triclinic Ga$_3$Ba$_3$Rb$_3$Te$_2$O$_{15}$ (P-1, No. 2) by ML-r²SCANh -> static dielectric constant 10.9
VRuRhGe (Amm2) by ML-r2SCAN -> shear modulus 95 GPa